ML estimates for known or invented materials:

Q: What does ML-r²SCAN give for NiRh₄Al₃ [P4/mmm]?
A: The interband contribution to ε_2 at 0.75 eV is 29.1.

Task: estimate the ML-r²SCAN result for NbSi [Pnma].
Answer: interband contribution to ε_2 at 0.75 eV 41.8

Task: estimate the ML-r²SCAN result for Au₅In₆Ga [Immm].
Answer: interband contribution to ε_2 at 0.75 eV 71

Task: estimate the ML-r²SCAN result for Rh₄Ta₃Si [Pm].
Answer: interband contribution to ε_2 at 0.75 eV 41.1

Task: estimate the ML-r²SCAN result for PdRh₂S₄ [Fd3̄m].
Answer: interband contribution to ε_2 at 0.75 eV 16.6

Q: What does ML-r²SCAN give for Sr₂In₄P₃ [I4̄m2]?
A: The interband contribution to ε_2 at 0.75 eV is 13.2.

Q: What does ML-r²SCAN give for ScRhAl [Pnma]?
A: The interband contribution to ε_2 at 0.75 eV is 47.2.

Task: estimate the ML-r²SCAN result for Ta₈TiCr₈Si₁₀C₄ [P4/nmm].
Answer: interband contribution to ε_2 at 0.75 eV 48.4

Task: estimate the ML-r²SCAN result for MnNiRh₄O₂ [P4/mmm].
Answer: interband contribution to ε_2 at 0.75 eV 58

Task: estimate the ML-r²SCAN result for Mn₂Te₉Pd₁₂Se₄ [Cm].
Answer: interband contribution to ε_2 at 0.75 eV 48.0

Q: What does ML-r²SCAN give for Ca₂Si₂NiRh₂ [R3̄m]?
A: The interband contribution to ε_2 at 0.75 eV is 30.2.

Q: What does ML-r²SCAN give for Y₆IrSi₂ [P6̄2m]?
A: The interband contribution to ε_2 at 0.75 eV is 39.5.

Q: What does ML-r²SCAN give for Co₃Ir₂ [R3̄m]?
A: The interband contribution to ε_2 at 0.75 eV is 70.

Task: estimate the ML-r²SCAN result for Ba4Zn2In [Cmmm].
Answer: interband contribution to ε_2 at 0.75 eV 39.4

Q: What does ML-r²SCAN+rVV10 give for TiV₂S₆ [C2/m]?
A: The interband contribution to ε_2 at 0.75 eV is 12.0.

Task: estimate the ML-r²SCAN result for PaMnSi₂ [Cmcm].
Answer: interband contribution to ε_2 at 0.75 eV 45.8